Output of a DFT surrogate for possibly hypothetical materials (not first-principles results):

When Ba2Pt4CuBi3 (space group P-4m2) is calculated with ML-r²SCAN, the imaginary part of the interband dielectric function at 5 eV is 7.05.
When CaY2Ni4Al2 (space group C2/m) is calculated with ML-r²SCAN, the imaginary part of the interband dielectric function at 5 eV is 5.00.